Approximate values from a learned model for real and hypothetical materials (not calculations).

[ML-r2SCAN+U] Cu14BaO8 (C2/c): shear modulus = 7.0 GPa
[ML-r2SCAN] Li2SiTi9N12 (Cmmm): shear modulus = 195 GPa